ML estimates for materials that may not exist.

Calculations on the AgTa/a-ZrO2 interface with ML-DFT-r2SCAN (remark: a learned potential made the glass) yield an unrelaxed W_sep of 1.04 J/m².